Rough figures, taken from calculations and perturbed at random

- germanium, carbon replacing a germanium atom paired with a V_Ge vacancy: approximate HSE06 energy lowering upon pairing, C_Ge(0) + v_Ge(-1) → C_Ge–v_Ge(-1) -0.52 eV
- InGaZnO4 (space group P2/m), Sn substituting for Ga paired with substitutional Zn on the Ga sublattice, an ordered alloy: approximate HSE06 binding energy evaluated at the conduction band's bottom 0.68 eV
- BN (space group F-43m), O occupying one N site in the first coordination shell of one C atom in place of a host B atom: approximate HSE06 binding energy of the +2 complex -1.92 eV
- wurtzite AlN, nearest-neighbour pair of substitutional Be on the Al site and Ca occupying one Al site: approximate HSE06 E_B (neutral) 0.53 eV
- c-BAs, first-neighbour pair formed by a single As atom replacing B and the H interstitial: approximate HSE06 fixed-charge binding energy (q = -1) 0.92 eV
- monoclinic HfO2, complex of a Sc_Hf substitution and Ta in place of one Hf atom: approximate HSE06 binding energy (positive if they attract) (Sc_Hf(-1) + Ta_Hf(-1) → Sc_Hf–Ta_Hf(-2)) -0.25 eV
- α-Al2O3 (space group R-3c), nearest-neighbor pair of interstitial H and F replacing an O atom: approximate HSE06 complex binding energy, F_O(+1) + H_i(-1) → F_O–H_i(0) 0.98 eV
- α-quartz SiO2, B occupying one Si site and substitutional Al on the Si site on neighbouring sites: approximate HSE06 (remark: the host may rearrange around Al_Si–B_Si(+1)) binding energy of the complex formed via Al_Si(0) + B_Si(+1) → Al_Si–B_Si(+1) 1.19 eV
- 3C-SiC, first-neighbour pair formed by a vacancy on the Si sublattice and an empty C lattice site: approximate HSE06 (remark: v_Si can rearrange into a lower defect) Fermi-level-dependent binding energy at mid-gap 3.19 eV
- HfZrO4 (space group Pc), silicon atom occupying a hafnium site beside a silicon atom occupying a hafnium site, an ordered alloy: approximate HSE06 defect-pair binding energy for Si_Hf(0) + Si_Hf(0) → Si_Hf–Si_Hf(0) 0.9 eV
- anatase TiO2 (space group I41/amd), substitutional Al on the Ti site adjacent to N substituting for O: approximate HSE06 binding energy with the Fermi level at the conduction band's bottom -0.33 eV
- Si2N2O (space group Cmc21), nearest-neighbour pair of the O vacancy and C at a site normally held by N: approximate HSE06 energy released by the reaction C_N(-1) + v_O(-1) → C_N–v_O(-2) -0.27 eV